## La$_{2}$Rh$_{4}$AlSn$_{3}$ [No. 115]
ML-r2SCAN meta-GGA results
spectral reflectance R(λ) at 450 nm: 49.0 %

## Ca$_{2}$CuSi$_{3}$ [No. 69]
ML-r2SCAN meta-GGA results
spectral reflectance R(λ) at 450 nm: 43.7 %

## TiHfCr [I4mm]
ML-r2SCAN meta-GGA results
spectral reflectance R(λ) at 450 nm: 51.6 %

## Sc$_{6}$Pt$_{5}$Al [No. 10]
ML-r2SCAN meta-GGA results
spectral reflectance R(λ) at 450 nm: 27.4 %

## In$_{3}$CoTe$_{2}$ [No. 139]
ML-r2SCAN meta-GGA results
spectral reflectance R(λ) at 450 nm: 53.6 %

## Mg$_{4}$Sc$_{2}$Cu$_{5}$HgB$_{2}$ [No. 164]
ML-r2SCAN meta-GGA results
spectral reflectance R(λ) at 450 nm: 54.2 %

## Ga$_{2}$Au [No. 123]
ML-r2SCAN meta-GGA results
spectral reflectance R(λ) at 450 nm: 69.9 %

## YHf$_{2}$As$_{6}$ [No. 191]
ML-r2SCAN meta-GGA results
spectral reflectance R(λ) at 450 nm: 50.5 %

## Ir2NiSi [Fmmm]
ML-r2SCAN meta-GGA results
spectral reflectance R(λ) at 450 nm: 56.1 %

## NdYbS3 [Cmcm]
ML-r2SCAN meta-GGA results
spectral reflectance R(λ) at 450 nm: 22.4 %

## Cu$_{2}$Cl$_{3}$ [No. 146]
ML-r2SCAN+U results
spectral reflectance R(λ) at 450 nm: 7.5 %

## La8Ni8Sn3Ge8Au [P-3m1]
ML-r2SCAN meta-GGA results
spectral reflectance R(λ) at 450 nm: 44.7 %

## Sr$_{8}$Ga$_{3}$Cu$_{8}$Si [No. 15]
ML-r2SCAN meta-GGA results
spectral reflectance R(λ) at 450 nm: 49.9 %

## Sc$_{3}$Ni$_{2}$Pd [No. 123]
ML-r2SCAN meta-GGA results
spectral reflectance R(λ) at 450 nm: 33.2 %

## RhO6Au [P-6m2]
ML-r2SCAN meta-GGA results
spectral reflectance R(λ) at 450 nm: 41.2 %

## Ti$_{4}$Nb$_{3}$VAsC$_{7}$ [No. 129]
ML-r2SCAN meta-GGA results
spectral reflectance R(λ) at 450 nm: 46.3 %